Surrogate-model predictions

Crystal, Symmetry, Case, Method, Remark, Result
α-quartz SiO2, P3221, Lu on Si's site next to interstitial K, ML-predicted HSE06, shallow levels aren't counted, 0/-2 ionization level above the VBM 7.32 eV
diamond cubic Si, "Fd3̄m, No. 227", vanadium interstitial defect neighboring a Cr interstitial defect, ML-estimated hybrid DFT (HSE06), -, E_bind for Fermi level at the valence band maximum (> 0 is attractive) -0.1 eV
4H-SiC, P63mc, empty Si lattice site in the first coordination shell of interstitial Cr, estimated HSE06, -, complex binding energy for total charge -2 4.86 eV
monoclinic HfO2, -, complex of nitrogen substituting for oxygen and a beryllium atom at an interstitial site, ML-estimated HSE06, -, association energy for N_O(-1) + Be_i(+2) → N_O–Be_i(+1) 1.26 eV
wurtzite GaN, -, nearest-neighbour pair of an interstitial Ni atom and one Cl atom in an interstitial position, ML-predicted HSE06, -, binding energy (positive if they attract) (Cl_i(+1) + Ni_i(+1) → Cl_i–Ni_i(+2)) -0.15 eV
cubic Sc2O3, Ia-3, interstitial Ni and a single Cl atom replacing O on neighbouring sites, ML-HSE06, -, binding energy (positive if they attract) (Cl_O(+1) + Ni_i(+1) → Cl_O–Ni_i(+2)) -0.03 eV
HfZrO4, Pc, "nearest-neighbour pair of Sc occupying one Zr site and the Ti-on-Hf substitution, an ordered alloy", estimated HSE06, shallow levels aren't counted, "-1/-2 level, VBM-referenced 3.89 eV"
bulk hexagonal BN, -, Al_B-Sn_B complex, ML-estimated HSE06, -, binding energy at E_F = the valence band's top 0.11 eV
wurtzite AlN, P63mc, interstitial Al next to the As-on-Al substitution, ML-estimated HSE06, shallow levels aren't counted, (+3/+2) level measured from the valence band maximum 2.61 eV
GaP, -, "C_P + V_P complex, q = 0, zinc-blende", estimated HSE06, -, long-range migration barrier 2.73 eV
bixbyite Y2O3, -, substitutional As on the O sublattice diffusing with a O vacancy in the +3 charge state, estimated HSE06, -, diffusion barrier 2.12 eV
tetragonal SrTiO3, -, F_O-S_O pair, ML-estimated HSE06, -, binding energy when E_F lies at mid-gap 0 eV
2H-MoS2, -, first-neighbour pair formed by Zn on the Mo sublattice and B substituting for Mo, ML-estimated HSE06, -, binding energy with pair and constituents neutral 0.92 eV
bulk 2H-WS2, -, O-on-S substitution directly beside Si at a site normally held by W, ML-predicted HSE06, -, pair binding energy for a Fermi level at the conduction band's bottom 0.21 eV
monoclinic ZrO2, -, Ag replacing a Zr atom paired with a Ti_Zr substitution, ML-estimated HSE06, shallow levels aren't counted, -2/-3 ionization level above the VBM 1.93 eV
C, Fd-3m, nearest-neighbour configuration of an extra N atom between lattice sites and Be at a site normally held by C, estimated HSE06, -, binding energy (positive if they attract) (Fermi level at mid-gap) 3.2 eV
zinc-blende ZnS, F-43m, C_S-K_i complex, ML-estimated HSE06, shallow levels aren't counted, transition level above valence band (0/-1) 1.22 eV
α-SnO, -, Mo atom occupying a Sn site next to Na replacing a Sn atom, ML-estimated HSE06, -, binding energy (positive if they attract) (Mo_Sn(+2) + Na_Sn(-1) → Mo_Sn–Na_Sn(+1)) 0.56 eV
zinc-blende GaAs, -, complex of interstitial K and interstitial Co at nearest-neighbour separation, ML-predicted HSE06, shallow levels aren't counted, thermodynamic charge transition level (+2/0) from the valence band 1.29 eV
Si2N2O, -, "interstitial Ru atom in charge state +1, orthorhombic", ML-r2SCAN, -, migration barrier 0.67 eV
θ-Al2O3, -, interstitially diffusing Ag in charge state +2, ML-HSE06, -, diffusion barrier 0.48 eV
"In0.5Ga0.5As, with In and Ga in alternate (001) planes (the real alloy is mostly random)", -, substitutional Be on the Ga site as a nearest neighbour of Ag substituting for Ga, surrogate HSE06, -, binding energy for Ag_Ga(-1) + Be_Ga(-1) → Ag_Ga–Be_Ga(-2) -0.13 eV
cubic BAs, F-43m, 1NN complex of O occupying one As site with Al on the B sublattice, surrogate HSE06, -, binding energy (positive if they attract) (Al_B(0) + O_As(-1) → Al_B–O_As(-1)) 1.51 eV
"hafnon, HfSiO4", -, complex of the Mg-on-Si substitution and C substituting for Hf at nearest-neighbour separation, ML-estimated HSE06, -, equilibrium binding energy at the valence band's top 1.08 eV